## rhombohedral LiPb(10-11) deposited on cubic Ge(111)
ML-r²SCAN+rVV10 with HSE06 band edges results
remark: this method failed a lab check
electron Schottky barrier: 0.57 eV

## face-centered cubic Rh(110) deposited on cubic K2O(110), fit 3
ML-r²SCAN+rVV10 with HSE06 band edges results
remark: this method failed a lab check
electron Schottky barrier: 1.09 eV

## tetragonal Ti5Te4(110) deposited on cubic GaP(111)A, fit 2
ML-r²SCAN+rVV10 with HSE06 band edges results
remark: this method failed a lab check
electron Schottky barrier: 1.13 eV

## Fm-3m TiN(100) on Pnma Sb2S3(101)
ML-r²SCAN+rVV10 with HSE06 band edges results
remark: this method failed a lab check
electron Schottky barrier: 0.15 eV

## tetragonal Hf2Ge(112) deposited on tetragonal InGaAs2(100) [zincblende (110)]
ML-r²SCAN+rVV10 with HSE06 band edges results
remark: this method failed a lab check
electron Schottky barrier: 0.07 eV

## cubic LaH2(111) deposited on orthorhombic SnS(100)
ML-r²SCAN+rVV10 with HSE06 band edges results
remark: this method failed a lab check
electron Schottky barrier: -0.05 eV

## L12 VRh3(110) deposited on cubic La2O3(110)
ML-r²SCAN+rVV10 with HSE06 band edges results
remark: this method failed a lab check
electron Schottky barrier: 1.19 eV

## tetragonal TaO2(100) deposited on K2NiF4-type Ba2ZrS4(001)
ML-r²SCAN+rVV10 with HSE06 band edges results
remark: this method failed a lab check
electron Schottky barrier: -0.77 eV

## tetragonal TiAl3(112) deposited on rhombohedral KErS2(10-14)
ML-r²SCAN+rVV10 with HSE06 band edges results
remark: this method failed a lab check; 4f levels left out
electron Schottky barrier: 0.76 eV

## tetragonal TiSb2(101) deposited on tetragonal BaAl2Te4(100)
ML-r²SCAN+rVV10 with HSE06 band edges results
remark: this method failed a lab check
electron Schottky barrier: 0.48 eV

## fcc Cu(111) deposited on tetragonal Cu2S(102)
ML-r²SCAN+rVV10 with HSE06 band edges results
remark: this method failed a lab check
electron Schottky barrier: 0.62 eV

## Fm-3m VH2(111) on Pnma NaMgF3(010)
ML-r²SCAN+rVV10 with HSE06 band edges results
remark: this method failed a lab check
electron Schottky barrier: 3.59 eV